Machine-learning estimates, not calculations

{"compound": "film of CrB4 (100) [Pnnm] on Si3Ge (210) [P-4m2] [diamond structure (310)]", "method": "ML-predicted r2SCAN+rVV10", "remark": "this method failed a lab check: work of separation", "interfacial work of separation [J/m²]": 3.74}
{"compound": "film of Zr5Te4 (110) [I4/m] on Nb2O5 (001) [C2/c]", "method": "ML-predicted r2SCAN+rVV10", "remark": "this method failed a lab check: work of separation", "interfacial work of separation [J/m²]": 0.88}
{"compound": "film of ScNi2 (111) [Fd-3m] on Ac2O3 (0001) [P-3m1]", "method": "ML-predicted r2SCAN+rVV10", "remark": "this method failed a lab check: work of separation", "interfacial work of separation [J/m²]": 1.56}
{"compound": "film of CoSi2 (110) [Fm-3m] on Y6WO12 (10-11) [R-3]", "method": "ML-predicted r2SCAN+rVV10", "remark": "this method failed a lab check: work of separation", "interfacial work of separation [J/m²]": 1.69}
{"compound": "I4/mmm In(001) on F-43m ScPtSb(110)", "method": "ML-predicted r2SCAN+rVV10", "remark": "this method failed a lab check: work of separation", "interfacial work of separation [J/m²]": 1.45}
{"compound": "film of TaRu (101) [P4/mmm] on AgScO2 (01-12) [R-3m]", "method": "ML-predicted r2SCAN+rVV10", "remark": "this method failed a lab check: work of separation", "interfacial work of separation [J/m²]": 2.46}
{"compound": "film of Pt (100) [Fm-3m] on TiRu (110) [Pm-3m]", "method": "ML-predicted r2SCAN+rVV10", "interfacial work of separation [J/m²]": 5.52}
{"compound": "film of Bi2O2Se (101) [I4/mmm] on ZnS (111)A [F-43m]", "method": "ML-predicted r2SCAN+rVV10", "interfacial work of separation [J/m²]": 0.59}
{"compound": "MgF2 (110) with a Sr (111) overlayer", "method": "ML-predicted r2SCAN+rVV10", "remark": "this method failed a lab check: a work of adhesion's change between two substrates", "interfacial work of separation [J/m²]": 0.51}
{"compound": "film of RbDyS2 (0001) [R-3m] on K2PtCl6 (111) [Fm-3m]", "method": "ML-predicted r2SCAN+rVV10", "interfacial work of separation [J/m²]": 0.4}
{"compound": "film of LaRh2 (111) [Fd-3m] on Co2FeSi (100) [Fm-3m]", "method": "ML-predicted r2SCAN+rVV10", "interfacial work of separation [J/m²]": 3.99}
{"compound": "film of LaOF (100) [P4/nmm] on Ca2Nb2O7 (110) [Fd-3m]", "method": "ML-predicted r2SCAN+rVV10", "interfacial work of separation [J/m²]": 1.09}